Estimated by a model fitted to DFT

* Ga1 N1, Mn replacing Ga paired with Mn replacing Ga: ML-predicted DFT-HSE06 (remark: shallow levels aren't counted) ε(+1/+2) − Ev 0.47 eV
* TiC (space group Fm-3m), Cr migration by the vacancy mechanism, rock-salt, on C's site, paired with a vacancy of C: ML-DFT-r2SCAN migration barrier 4.77 eV
* alpha-quartz GeO2 (space group P3_121), Be interstitial paired with a vanadium interstitial: surrogate DFT-HSE06 E_bind for Be_i^+2 + vanadium_i^+2 -> (Be_i–vanadium_i)^+4 (isolated defects minus complex) -1.79 eV
* rutile SnO2, Cl replacing O paired with Si replacing O: ML-predicted DFT-HSE06 E_bind for Cl_O^+1 + Si_O^-1 -> (Cl_O–Si_O)^0 (isolated defects minus complex) 0.71 eV
* Si, Zn at a substitutional site paired with a Fe interstitial: ML-DFT-HSE06 E_bind for neutral pair from neutral constituents (isolated defects minus complex) 1.72 eV
* m-ZrO2, In replacing Zr paired with Sc replacing Zr: ML-estimated DFT-HSE06 E_bind for neutral pair from neutral constituents (isolated defects minus complex) 1.02 eV
* monoclinic Hf1 O4 Zr1 (space group Pc), O antisite on the Zr site paired with a H interstitial, an ordered alloy: ML-predicted DFT-HSE06 E_bind for O_Zr^-2 + H_i^-1 -> (O_Zr–H_i)^-3 (isolated defects minus complex) 1.94 eV
* monoclinic Ga2O3, C replacing O paired with Mo replacing Ga: ML-predicted DFT-HSE06 E_bind for C_O^0 + Mo_Ga^0 -> (C_O–Mo_Ga)^0 (isolated defects minus complex) 0.9 eV
* tetragonal Hf1 O4 Si1 (space group I4_1/amd), F replacing O paired with a Cu interstitial: ML-DFT-HSE06 (remark: shallow levels aren't counted) ε(−2/0) − Ev 6.29 eV
* alpha-Al2O3 (space group R-3c), Li replacing Al paired with Si replacing Al: ML-estimated DFT-HSE06 E_bind for Li_Al^0 + Si_Al^+1 -> (Li_Al–Si_Al)^+1 (isolated defects minus complex) 0.48 eV
* hexagonal La2O3, Pd diffusing interstitially, charge state 0: estimated DFT-HSE06 migration barrier 0.69 eV
* 4H-SiC, Bi replacing C paired with vanadium replacing Si: ML-DFT-HSE06 (remark: shallow levels aren't counted) ε(−1/0) − Ev 2.9 eV
* zinc-blende InP (space group F-43m), Zr on In's site next to interstitial Ni: surrogate DFT-HSE06 (remark: shallow levels aren't counted) ε(+1/+2) − Ev 0.05 eV
* TiO2 (space group P42/mnm), Ge migration by the interstitial mechanism, rutile, charge 0: ML-predicted DFT-r2SCAN migration barrier 0.89 eV
* orthorhombic N2 O1 Si2 (space group Cmc2_1), P replacing Si paired with a Mn interstitial: ML-estimated DFT-HSE06 E_bind for P_Si^-1 + Mn_i^0 -> (P_Si–Mn_i)^-1 (isolated defects minus complex) 1.93 eV
* cubic Sc2O3 (space group Ia-3), Nb on Sc's site next to interstitial Sc: estimated DFT-HSE06 E_bind for neutral pair from neutral constituents (isolated defects minus complex) 1.65 eV
* monoclinic Ga1 In1 O4 Zn1 (space group P2/m), Li replacing In paired with Sr replacing Zn, an ordered alloy: ML-estimated DFT-HSE06 E_bind for Li_In^0 + Sr_Zn^0 -> (Li_In–Sr_Zn)^0 (isolated defects minus complex) 0.75 eV
* monoclinic HfO2 (space group P2_1/c), La replacing Hf paired with a Co interstitial: ML-predicted DFT-HSE06 E_bind for neutral pair from neutral constituents (isolated defects minus complex) 3.87 eV
* wurtzite BeO (space group P63mc), C on O's site next to Ga on O's site: estimated DFT-HSE06 E_bind for C_O^+2 + Ga_O^+3 -> (C_O–Ga_O)^+5 (isolated defects minus complex) -0.52 eV
* O1 Zn1, Cu replacing Zn paired with P replacing Zn: ML-DFT-HSE06 E_bind for EF at midgap (isolated defects minus complex) 0.28 eV
* In2O3 (space group Ia-3), B migration by the interstitial mechanism, bixbyite, charge +1: ML-estimated DFT-r2SCAN migration barrier 1.5 eV
* Al1 N1, Br replacing N paired with Ti replacing Al: estimated DFT-HSE06 E_bind for EF at midgap (isolated defects minus complex) -0.24 eV
* zinc-blende GaAs (space group F-43m), La on Ga's site next to a vacancy of As: ML-estimated DFT-HSE06 (remark: shallow levels aren't counted) ε(−1/+1) − Ev 0.77 eV
* zinc-blende SiGe, Sb replacing Si paired with a K interstitial, an ordered alloy: ML-DFT-HSE06 (remark: shallow levels aren't counted) ε(0/+2) − Ev 0.94 eV
* Ga1 P1, P-vacancy-assisted migration of P-site N, charge state +1: ML-DFT-r2SCAN migration barrier 2.74 eV
* hexagonal BN, Mg replacing B paired with Ta replacing B: ML-DFT-HSE06 (remark: shallow levels aren't counted) ε(+1/+2) − Ev 0.58 eV
* cubic diamond (C), Mg at a substitutional site paired with a vanadium interstitial: estimated DFT-HSE06 (remark: shallow levels aren't counted) ε(0/+1) − Ev 2.14 eV
* MgO (space group Fm-3m), P migration by the vacancy mechanism, rock-salt, on O's site, paired with a vacancy of O, charge +3: ML-estimated DFT-HSE06 migration barrier 2.52 eV
* Cd1 Te1, B replacing Cd paired with a Mn interstitial: surrogate DFT-HSE06 E_bind for B_Cd^+1 + Mn_i^+1 -> (B_Cd–Mn_i)^+2 (isolated defects minus complex) -0.07 eV
* low quartz (SiO2), Na replacing Si paired with a F interstitial: surrogate DFT-HSE06 (remark: shallow levels aren't counted) ε(−3/−2) − Ev 4.45 eV
* beta-Si3N4, S replacing N paired with a C interstitial: surrogate DFT-HSE06 (remark: shallow levels aren't counted) Ec − ε(−3/−1) 0.2 eV